# Surrogate-model predictions

compound  symmetry  case  theory  remark  result
K₂YHf₂O₂N₃  R3̄m  -  ML-r2SCAN meta-GGA  without LO-TO splitting  maximum zone-center phonon frequency (no LO-TO splitting) 691 1/cm
Pb₀.₅Ba₀.₅HfO₃/Ca₀.₅Sr₀.₅ZrO₃ heterojunction, coherently strained to (001)-oriented Ba₀.₅Pb₀.₅TiO₃  -  -  an ML model of a dielectric-dependent hybrid+SOC  this method failed a lab check  conduction band lineup (Sr₀.₅Ca₀.₅ZrO₃ measured from Ba₀.₅Pb₀.₅HfO₃) 1.20 eV
Ca5SeTe4  C2/m  interstitial Te  ML-HSE06 hybrid DFT  further charges may be stable  (+1/0) CTL above the VBM 0.21 eV
TiZn₅I₂O₁₄  Pca2₁  -  ML-r2SCAN meta-GGA  -  m_e* 0.43 m₀
Cd4SeS3  Pmn21  F on Se's site, in the growth that favours it most  ML-r2SCAN+rVV10 with HSE06 band edges  further charges may be stable  midgap formation energy 0.58 eV
BaZrSe3  Pnma  -  ML-r2SCAN meta-GGA  -  shear modulus 27.5 GPa
In₀.₁₃Ga₀.₀₆Te₀.₈₁ glass  -  -  ML-r2SCAN+rVV10  a learned potential made the glass  ρ 5.70 g/cm3
SrV₂O₆ (strontium metavanadate)  C2/m  -  ML-r2SCAN meta-GGA  -  m_e* 5.2 m₀